Sr$_{2}$SnReO$_{6}$ [I4/m] (at 300 kelvin) was studied in ML-r²SCAN, where its median group speed of heat-conducting phonon modes equals 2.83 km/s.

Within ML-r²SCAN, CuTiO3 [R3c] (at 300 K) is found to have a median group speed of heat-conducting phonon modes of 3.55 km/s.

CaZn2TiO5 [C2] (at 300 K) was studied in ML-r²SCAN, where its median group speed of heat-conducting phonon modes equals 3.03 km/s.

Within ML-r²SCAN+rVV10, Te3Bi2 [P-3m1] (at 300 K) is found to have a median group speed of heat-conducting phonon modes of 1.197 km/s.

Within ML-r²SCAN+rVV10, Ca$_{5}$ZnTe$_{6}$ [C2/m] (at 300 kelvin) is found to have a median group speed of heat-conducting phonon modes of 1.93 km/s.

Fr$_{3}$InGa$_{8}$ [I-4m2] (at 300 kelvin) was studied in ML-r²SCAN, where its median group speed of heat-conducting phonon modes equals 1.56 km/s.

AlGaAg$_{2}$Se$_{4}$S$_{12}$ [C2] (at 300 kelvin) was studied in ML-r²SCAN+rVV10, where its median group speed of heat-conducting phonon modes equals 1.62 km/s.

Within ML-r²SCAN, AgRhGeSe$_{4}$ [Imma] (at 300 kelvin) is found to have a median group speed of heat-conducting phonon modes of 2.06 km/s.

BaAgScSe$_{3}$ [P2$_{1}$/m] (at 300 kelvin) was studied in ML-r²SCAN, where its median group speed of heat-conducting phonon modes equals 1.91 km/s.

Within ML-r²SCAN, YIn3N4 [Pnma] (at 300 K) is found to have a median group speed of heat-conducting phonon modes of 2.57 km/s.

Within ML-r²SCAN+rVV10, Cs$_{2}$LiAuF$_{6}$ [I4/mmm] (at 300 kelvin) is found to have a median group speed of heat-conducting phonon modes of 1.64 km/s.

CsFe(CN)$_{3}$ [P2$_{1}$] (at 300 kelvin) was studied in ML-r²SCAN, where its median group speed of heat-conducting phonon modes equals 2.01 km/s.